Learned estimates of DFT results for known or invented materials (not simulated directly).

compound & space group & system & theory & remark & IP [eV] \\
\hline
(10$\bar{1}$7) Be$_2$ZnSe$_3$ surface & R3m & from the bulk band edges & ML-r2SCAN+rVV10 & - & 5.8 \\
(210) Sc$_2$CoS$_4$ surface & P4/mbm & from the bulk band edges & ML-r2SCAN+rVV10 & - & 5.7 \\
Mg4OSe3 & Pmn21 & (110) surface, from the bulk band edges & ML-DFT-r2SCAN & - & 6.3 \\
(010) Mg$_3$Te$_2$Se surface & Cc & from the bulk band edges & ML-r2SCAN+rVV10 & - & 6.2 \\
(110) RaSe$_2$F$_{10}$ surface & C2/c & from the bulk band edges & ML-DFT-HSE06 & - & 8.8 \\
MgThF6 & Fm-3m & (100) surface, from the bulk band edges & ML-DFT-r2SCAN & - & 10.3 \\
(101) V$_3$Sc$_2$Tm$_3$O$_{15}$ surface & I$\bar{4}$2m & from the bulk band edges & ML-DFT-r2SCAN & 4f levels left out & 7.2 \\
(010) Li$_4$Cr$_3$Sb$_4$MoO$_{24}$ surface & Pna2$_1$ & from the bulk band edges & ML-DFT-r2SCAN & - & 8.7 \\
(010) YAsO$_3$ surface & Pna2$_1$ & from the bulk band edges & ML-DFT-HSE06 & - & 6.6 \\
(01$\bar{1}$1) Ba$_5$P$_2$F$_4$ surface & P3m1 & from the bulk band edges & ML-DFT-HSE06 & - & 2.9 \\
(32$\bar{5}$1) Ti$_7$Sr$_2$O$_{16}$ surface & R$\bar{3}$ & from the bulk band edges & ML-DFT-HSE06 & - & 7.6 \\
(101) Ga$_2$SiSe surface & I$\bar{4}$2d & from the bulk band edges & ML-DFT-r2SCAN & - & 5.0 \\